At the ML-r2SCAN+rVV10 level, a BaSrCu2S3(21-31) slab [No. 160] shows an E_surf of 0.58 J/m^2.